Approximate values: calculated results with some random noise added.

Estimated complex binding energy (energy cost of separating the pair) for neutral pair from neutral constituents for a zinc–indium defect pair (Zn(Ga)–In(Ga)) in cubic gallium(III) arsenide (approximate HSE06): about 0.1 eV.
If you need the trap level Et − Ev (0/+) for Al on Si's site in Si2N2O (Cmc21), approximate PBE0 gives 0.6 eV.
For a hydrogen–vacancy defect pair (Hᵢ–V(Sr)) in tetragonal strontium titanium oxide (I4/mcm, #140) (remark: sensitive to the host's soft mode; the perfect host can distort, which the reference lacks; the host may rearrange around v_Sr–H_i(+1)), approximate HSE06 gives the trap level Et − Ev (-/+) as about 0.48 eV.
The approximate r²SCAN+rVV10 data give the ideal work of separation (W_sep) for the TiO(001) [C2/m]/BeSe(110) [F4̄3m] interface (remark: this method failed a lab check: work of separation) as 0.98 J m-2.
Modelling I4/mmm Sr4P2O(101) on R3c LiTaO3(11-20) with approximate r²SCAN+rVV10, one finds that the ideal work of separation (W_sep) is 2.18 J m-2.
What does approximate r²SCAN give for the complex binding energy (energy cost of separating the pair) for B(Ga) (q = 0) + Cu(Ga) (q = 0) -> (B(Ga)–Cu(Ga)) (q = 0) of a copper–boron defect pair (Cu(Ga)–B(Ga)) in cubic gallium(III) arsenide? about -0.02 eV.
The approximate r²SCAN data give the interface segregation energy E_seg with respect to bulk Ge for Zn in place of Ge or Si at the interface of Ge on Si(001) (0.84×10¹⁴ per cm²) as 0.1 eV.
The predicted change in electron barrier height (ΔΦB,n) for Se substituting for Si in plane 1 (site 1, 4 Si neighbors) at the a-Ti₀.₃₃Si₀.₆₇/Si interface, sample 2, using approximate r²SCAN (VASP, unrelaxed), is -0.29 eV.
At the approximate r²SCAN+rVV10 level, the ideal work of separation (W_sep) for the LaSe(100) [Fm3̄m]/YSi₂(001) [I4₁/amd] interface is 1.95 J m-2.
Next is an oxygen–lithium defect pair (O(N)–Li(Ga)) in wurtzite gallium(III) nitride (P6₃mc, #186), where approximate HSE06 puts the complex binding energy (energy cost of separating the pair) for neutral pair from neutral constituents at about 3.53 eV.
Approximate HSE06 | a gallium-vacancy complex (V(Si)–Ga(Si)) in c-elemental silicon | complex binding energy (energy cost of separating the pair) for EF = Ev + Eg/2 | about 1.03 eV
Based on approximate r²SCAN+rVV10, the energy per unit area to separate the interface into unrelaxed slabs for W(111)/single-layer Bi₂Te₃ is estimated at about 2.6 J m-2.
The short answer is that the approximate HSE06 acceptor ionization energy (-/0) for yttrium at the hafnium position (Y(Hf)) in ferroelectric orthorhombic hafnium dioxide is 0.25 eV.
We consider beryllium sitting on aluminum or gallium sites where the Al₀.₅Ga₀.₅As layer meets the underlying GaAs(001) (0.78 × 10¹⁴ atoms per square centimeter), for which the approximate r²SCAN segregation energy from bulk GaAs is 0.05 eV.
For the interface of Al₀.₁₈₇₅Ga₀.₈₁₂₅As₀.₅₆₂₅Sb₀.₄₃₇₅ with In₀.₆₈₇₅Al₀.₃₁₂₅As₀.₆₂₅P₀.₃₇₅, coherently strained to (110)-oriented In₀.₅Al₀.₅As, the VBO (Al₀.₁₈₇₅Ga₀.₈₁₂₅As₀.₅₆₂₅Sb₀.₄₃₇₅ − In₀.₆₈₇₅Al₀.₃₁₂₅As₀.₆₂₅P₀.₃₇₅) at the approximate HSE06 + SOC level of theory is about 0.63 eV.
What does approximate r²SCAN give for the trap level Et − Ev (3-/2-) of a vacancy–magnesium defect pair (V(Al)–Mg(Al)) in theta-aluminium oxide (remark: Mg_Al–v_Al(-3) may not be converged; Mg_Al–v_Al can rearrange into a lower defect)? 1.6 eV.
